At the ML-HSE06 + SOC level, the ZnTe–Hg0.4375Zn0.125Mg0.4375Se heterointerface, pseudomorphic on InAs(001) (remark: this method failed a lab check) shows a hole barrier from the first layer into the second of 0.76 eV.
According to ML-HSE06, Y7ScV8O32 (I-4) has an electronic permittivity of 4.28.
At the ML-r2SCAN+rVV10 level, Fm-3m HfO2(111) on P42/nmc HfO2(100), fit 2 (remark: this method failed a lab check) shows a work of separation of 2.53 J/m².
According to ML-r²SCAN, the (211) surface of WRh3 (Pm-3m) has a work function of 4.61 eV.
At the ML-r²SCAN level, Co3Rh2Pd (R32) shows a bulk modulus of 211 GPa.
At the ML-r²SCAN level, the (1 0 0) surface of AuIn31Se32S16 (C2/m) shows a surface energy of 0.25 J/m².
According to ML-r²SCAN, amorphous Ga64Al16Ti11Y9 oxynitride with 36% N (remark: a learned potential made the glass) has a predicted gap with tail states of 2.52 eV.
According to ML-r²SCAN, the (0001) surface of ThRh3 (P63/mmc) has a work function of 3.47 eV.